Calculated results with some random noise added

Task: estimate the approximate HSE06 result for Ti interstitial [+2] in 4H-SiC (unpaired electrons: 2).
Answer: kinetic barrier to long-range diffusion (within the (0 0 1) plane) 3.34 eV

Q: What does approximate r2SCAN give for Mn_Nb–V_Nb pair in bcc Nb?
A: The migration barrier (in all three dimensions) is 0.57 eV.

Q: What does approximate r2SCAN give for diffusing Sb interstitials [+1] in bixbyite Sc2O3?
A: The migration barrier (in all three dimensions) is 2.26 eV.

Task: estimate the approximate r2SCAN result for Ta-site Zn with an adjacent Ta vacancy in TaN (WC-type).
Answer: migration barrier (within the (0 0 1) plane) 2.81 eV

Task: estimate the approximate r2SCAN result for Ti_int in the +2 charge state in GeO2 (P42/mnm) (rutile) (remark: At the highest saddle the closed shell isn't the lowest electronic state).
Answer: diffusion barrier (along [0 0 1]) 2.26 eV

Task: estimate the approximate r2SCAN result for Mg on the Ga site paired with a Ga vacancy, q = -4 in GaN (P63mc) (wurtzite) (remark: The guest and the vacancy have formal charges of one sign, so they may repel, and be kept together only by the definition).
Answer: kinetic barrier to long-range diffusion (within the (0 0 1) plane) 1.67 eV

Q: What does approximate r2SCAN give for K in interstitial configuration in charge state +1 in ZrO2 (monoclinic)?
A: The long-range migration barrier (along [0 1 0]) is 2.37 eV.

Task: estimate the approximate r2SCAN result for W(i)(+1) in Si (diamond-cubic, unpaired electrons: 1) (remark: If the spin changes on the way, to 3 unpaired electrons, the barrier in r2SCAN could be as low as 2.05 eV; If the spin changes on the way, to 3 unpaired electrons, the barrier in HSE06 could be as low as 1.92 eV).
Answer: migration barrier (in all three dimensions) 1.99 eV

Q: What does approximate r2SCAN give for Ni-site Zn with an adjacent Ni vacancy in fluorite-type NiSi2 (remark: In r2SCAN the search met a form with two or more host atoms on other elements' sites, 3.2 eV under the path's top)?
A: The activation energy for migration (in all three dimensions) is 3.32 eV.

Task: estimate the approximate r2SCAN result for mobile interstitial O in CoSi2 (fluorite-type).
Answer: migration barrier (in all three dimensions) 1.47 eV

Q: What does approximate r2SCAN give for N migration by the interstitial mechanism in GaAs (F-43m) (zinc-blende, charge -1)?
A: The diffusion barrier (in all three dimensions) is 1.4 eV.

Task: estimate the approximate HSE06 result for B migration by the interstitial mechanism in MgO (Fm-3m) (rock-salt, charge -1, unpaired electrons: 2).
Answer: migration barrier (in all three dimensions) 3.29 eV